Estimates, from a fitted model

# ML-estimated coefficient of linear thermal expansion [×10⁻⁶ K⁻¹]; ML-estimated thermal conductivity k [W/(m K)]; ML-estimated volume per atom [Å³]
SnY₃: 12.1, 5.6, 29.1
Zr₂Ba₈Se₁₃: 14.9, 0.54, 31.0
YNaGe: 18.0, 2.04, 24.2
Mg₃.₄₉Y₀.₀₁As₀.₁Sb₁.₉: 22.2, 1.69, 25.7
Cs6HgO4: 25.5, 0.68, 28.9
Al₀.₉₂Gd₀.₀₈BO₃: 6.0, 11.4, 8.56
GaSb0.9887N0.0113: 6.5, 16.3, 28.2
SrKCl₃: 31.4, 1.53, 30.9
Ga₄SiC₄: 8.3, 9.6, 12.40
Cr₂B₀.₉₆N₀.₀₄: 8.1, 30.2, 9.65
Ir₂DyNP: 8.0, 6.8, 14.86
Mg0.0001Al1.002Fe0.0029HO2: 8.8, 11.0, 7.22
Ge0.97Ga0.03In6As10: 9.3, 2.33, 25.6
NiSr₂N₂: 17.1, 3.83, 18.40
KCrSi₂O₆: 9.5, 4.14, 11.90
SnGa₂BaTe₆: 13.5, 0.55, 34.3